SnSiO4 (No. 88), Al replacing Sn, in the growth that favours it most / ML-r2SCAN with HSE06 band edges (remark: further charges may be stable) / formation energy at the VBM for charge state +1 1.60 eV
Ba3Ta2C7 (No. 139) / ML-r²SCAN / vibrational Helmholtz free energy at 1000 K -244 meV per atom
InTcO4 (P21/c) / ML-r²SCAN / Debye temperature θD 381 K
Ac2CF (No. 166) / ML-r²SCAN / elastic constant C44 38.6 GPa
F-43m InAs(110) on Fm-3m SrF2(111) / ML-r2SCAN+rVV10 with HSE06 band edges / conduction band step from SrF2 to InAs -3.51 eV
Ca3HgBr8 (R-3m) / ML-r2SCAN+rVV10 / electron effective mass along [001] 0.69 mₑ
Th3TiO8 (No. 2), antisite Ti on the Th sublattice / ML-HSE (remark: further charges may be stable) / acceptor level (0/-1) below Ec 1.12 eV
Sr2AlAu4In3 (No. 115) / ML-r²SCAN / solar absorptivity of the opaque material 29.0 %